# Predictions of a model fitted to DFT for materials that may not exist (not first-principles results)

Calculations on Gd2MgMn2Ga8Ag2 (C2/m) with ML-r2SCAN yield an interband ε2 (2 eV) of 26.5.
With ML-HSE06 with spin–orbit coupling, we obtain for Al0.5625Ga0.4375Sb/Al0.25Ga0.75As0.1875Sb0.8125 on GaSb(001) a predicted first layer's gap of 1.23 eV.
Calculations on a neutral vacant N site in Si3N4 (#176) (N-rich limit) with ML-r2SCAN yield a unrelaxed formation energy of 6.2 eV.
Calculations on VSrP4O12 (#15) with ML-r2SCAN+U and HSE06 yield a strongest infrared line of 1026 cm-1.